Estimates from a network trained on simulations for materials that may not exist (not calculations)

ML-r²SCAN gives O11Sc2Se4 [Pc] (300 K) an isotopically pure κph of 1.30 W/(m K).